TaFeMnO₆ in P4₂nm by ML-r2SCAN+U shifted to the HSE06 gap -> Abbe value 11.6